Approximate values from a learned model for known or invented materials (not simulated directly).

ML-r2SCAN+rVV10 run on Ga2SnO2 in #139 finished: formation energy = -1.24 eV per atom